NbB/ZnTe(001)
functional: ML-r2SCAN with HSE06 band edges
remark: this method failed a lab check
electron injection barrier: 1.4 eV

HfIr3/GaSb(110)
functional: ML-r2SCAN with HSE06 band edges
remark: this method failed a lab check
electron injection barrier: 0.4 eV

Ti2Cu3/Ge(111)
functional: ML-r2SCAN with HSE06 band edges
remark: this method failed a lab check
electron injection barrier: 0.5 eV

MgB2/BP(110)
functional: ML-r2SCAN with HSE06 band edges
remark: this method failed a lab check
electron injection barrier: 1.4 eV

Ta2Co on β-Ga2O3(100)
functional: ML-r2SCAN with HSE06 band edges
remark: this method failed a lab check
electron injection barrier: 0.2 eV

PdSn3/Si(110)
functional: ML-r2SCAN with HSE06 band edges
remark: this method failed a lab check
electron injection barrier: 0.7 eV

Sr5Ge3/AlN(000-1)
functional: ML-r2SCAN with HSE06 band edges
remark: this method failed a lab check
electron injection barrier: 3.4 eV

TaMoN/ZnTe(001)
functional: ML-r2SCAN with HSE06 band edges
remark: this method failed a lab check
electron injection barrier: 1.3 eV

Ag3Sb on ZnO(0001)
functional: ML-r2SCAN with HSE06 band edges
remark: this method failed a lab check
electron injection barrier: -0.2 eV

Y5Si3/Ge(110)
functional: ML-r2SCAN with HSE06 band edges
remark: this method failed a lab check
electron injection barrier: 0.5 eV

Nb3Sn on GaN(000-1)
functional: ML-r2SCAN with HSE06 band edges
remark: this method failed a lab check
electron injection barrier: 0.8 eV

PtGe on AlGaN2(0001)
functional: ML-r2SCAN with HSE06 band edges
remark: this method failed a lab check
electron injection barrier: 2.1 eV

Nb3Sb/AlN(000-1)
functional: ML-r2SCAN with HSE06 band edges
remark: this method failed a lab check
electron injection barrier: 2.1 eV

HfGa2/Ge(110)
functional: ML-r2SCAN with HSE06 band edges
remark: this method failed a lab check
electron injection barrier: 0.4 eV

TaAl3/GaP(110)
functional: ML-r2SCAN with HSE06 band edges
remark: this method failed a lab check
electron injection barrier: 1.1 eV

Pd3Pb/AlGaN2(10-10)
functional: ML-r2SCAN with HSE06 band edges
remark: this method failed a lab check
electron injection barrier: 2.3 eV

NbAl3/AlGaAs2(001)
functional: ML-r2SCAN with HSE06 band edges
remark: this method failed a lab check
electron injection barrier: 0.7 eV

HfGe/diamond(001)
functional: ML-r2SCAN with HSE06 band edges
remark: this method failed a lab check
electron injection barrier: 3.9 eV

CuZn/AlN(10-10)
functional: ML-r2SCAN with HSE06 band edges
remark: this method failed a lab check
electron injection barrier: 2.9 eV

RhTe2/ZnO(10-10)
functional: ML-r2SCAN with HSE06 band edges
remark: this method failed a lab check
electron injection barrier: 0.7 eV

ScIn3/BeTe(001)
functional: ML-r2SCAN with HSE06 band edges
remark: this method failed a lab check
electron injection barrier: 1.4 eV

ZrIr3 on GaP(001)
functional: ML-r2SCAN with HSE06 band edges
remark: this method failed a lab check
electron injection barrier: 1.0 eV

Pd3B on AlGaN2(000-1)
functional: ML-r2SCAN with HSE06 band edges
remark: this method failed a lab check
electron injection barrier: 2.0 eV

Mg2Y/AlN(0001)
functional: ML-r2SCAN with HSE06 band edges
remark: this method failed a lab check
electron injection barrier: 2.6 eV